crystal  method  remark  result
trigonal La2O3(0001) with a SiO2(001) (I-42d) overlayer  ML-r²SCAN+rVV10 with HSE06 band edges  -  CBO (SiO2 − La2O3) 0.25 eV
trigonal La2O3(0001) with a ZrSiO4(110) overlayer  ML-r²SCAN+rVV10 with HSE06 band edges  -  CBO (ZrSiO4 − La2O3) -0.13 eV
Bi2Te3(0001) with a NaI(100) overlayer  ML-r²SCAN+rVV10 with HSE06 band edges  -  CBO (NaI − Bi2Te3) 3.40 eV
Pmc21 ScAlN2(100) [wurtzite (11-20)] on R-3m RbTmS2(10-14)  ML-r²SCAN+rVV10 with HSE06 band edges  4f levels left out  CBO (ScAlN2 − RbTmS2) 1.32 eV
HfSe3(001) with a LiOH(001) overlayer  ML-r²SCAN+rVV10 with HSE06 band edges  -  CBO (LiOH − HfSe3) 4.74 eV
ZnO(11-20) with an OsSb2(101) overlayer, lattice match 3  ML-r²SCAN+rVV10 with HSE06 band edges  -  CBO (OsSb2 − ZnO) 0.39 eV
Ge(110) with a Sb2TeSe2(0001) overlayer, lattice match 2  ML-r²SCAN+rVV10 with HSE06 band edges  -  CBO (Sb2TeSe2 − Ge) -0.73 eV
I4/m CsAgO(101) on Cc Cu2SiSe3(010)  ML-r²SCAN+rVV10 with HSE06 band edges  -  CBO (CsAgO − Cu2SiSe3) 1.45 eV
Fm-3m LiF(100) on I23 Bi12SiO20(100)  ML-r²SCAN+rVV10 with HSE06 band edges  -  CBO (LiF − Bi12SiO20) 5.46 eV
RbDyO2(10-14) with a PtAs2(110) overlayer  ML-r²SCAN+rVV10 with HSE06 band edges  4f levels left out  CBO (PtAs2 − RbDyO2) -2.51 eV
Ca2Ta2O7(100) with an InP(110) overlayer  ML-r²SCAN+rVV10 with HSE06 band edges  -  CBO (InP − Ca2Ta2O7) -1.27 eV
ZrOS(100) with a BaMg2Sb2(10-11) overlayer  ML-r²SCAN+rVV10 with HSE06 band edges  -  CBO (BaMg2Sb2 − ZrOS) -0.24 eV